Estimates, from a fitted model

Table. ML-estimated fundamental band gap [eV].
Pb₀.₉Sn₀.₀₇Se₀.₉₃Te₀.₁, 0.19
Gd₀.₀₄Er₂.₉₆Mg₀.₅SiS₇, 2.7
Li₂Te₃(SeO₃)₄, 3.7
BaYRu2O6, 0.35
Rb₂Ta₄O₁₁, 3.9
CoTeSe4, 0.9
AsHO₈S₂, 5.6
Sr2MnW0.9S0.1O6, 2.4
KCd₀.₉₉Zn₀.₀₁Cl₃, 5.1
Ge₀.₉₈Mg₀.₀₂, 0.77
K₂Li₄Be₂O₅, 5.7
YSiO₃, 6.4
Cs0.01K2.99FeC6N6, 4.5
YbCeS2.94N0.06, 1.4
RbAlS₂, 4.6
Y₀.₇Sc₀.₃Se₀.₇H₁.₆, 1.7